Surrogate-model predictions for possibly hypothetical materials (not first-principles results).

Pr6Ti7Tl2O24 in Pmm2 was studied in ML-r2SCAN shifted to the HSE06 gap, where its refractive index at 589 nm (along c) equals 2.3.
Rb2LaNb2O7Br in P4/mmm was studied in ML-r2SCAN shifted to the HSE06 gap, where its refractive index at 589 nm (along c) equals 2.0.
Within ML-r2SCAN+rVV10 shifted to the HSE06 gap, Sr2GaAsSe5 in Cmc21 is found to have a refractive index at 589 nm (along c) of 3.3.
Within ML-r2SCAN shifted to the HSE06 gap, Ac2O3 in P-3m1 is found to have a refractive index at 589 nm (along c) of 2.0.